To the reader: each result here is what a machine-learned model estimates the named functional would give, not a calculation or measurement. Some random noise has been added.

Entry for an extra Na atom between lattice sites at the buried interface of V3Ge-covered Si(111) (remark: an idealized interface): ML-r2SCAN segregation energy (minimum dopant energy over interface sites minus its energy within the semiconductor) = -1.2 eV.
Density functional theory with ML-HSE06 puts the pair binding strength (energy by which the neutral pair lies below its separate neutral constituents) for cubic BN with Zn on the B sublattice sitting right next to the Re-on-B substitution at about 1.05 eV.
For reference, the ML-HSE06 incremental interstitial binding energy for the defect in Si (Fd-3m) made by adding an interstitial Ru atom to the N3V cluster (remark: all defects neutral) is 2.34 eV.
We report the ML-HSE06 binding energy (energy released when two neutral defects form a neutral pair) for wurtzite AlN with Na substituting for Al sitting right next to Bi substituting for N as 3.6 eV.
For a system consisting of C (Fd-3m) containing an interstitial O atom and substitutional Mn as nearest neighbours, the ML-HSE06 pairing energy (isolated neutral defects minus neutral pair, positive if bound) is 2.5 eV.
If you need the relaxed work of separation (impurity left on the energetically preferred surface) for an interface holding Zr impurities at 7.1e14 cm⁻² between In(101) and rock salt-type HfN(001) (remark: not checked against measurements), ML-r2SCAN gives about 3.3 J/m2.
In the ML-r2SCAN description of one Se atom in place of a host Ge atom where Pt2Ge meets Ge(001) (remark: an idealized interface), the segregation energy per atom (most stable interface position minus a position inside the semiconductor) is about -1.5 eV.
For the relaxed work of separation (cost per unit area of detaching the film, with the impurity on the more favourable face) for Ni(001) deposited over an amount of S equivalent to 0.82 ML on PdCoO2(01-12) (delafossite structure) (remark: not checked against measurements), the ML-r2SCAN value is 0.26 J/m2.
